Properties predicted by machine learning for possibly hypothetical materials (not simulated directly).

[ML-HSE06] Rb2CN2 (Immm), N on C's site (remark: further charges may be stable): (0/−) level relative to the valence band maximum = 2.83 eV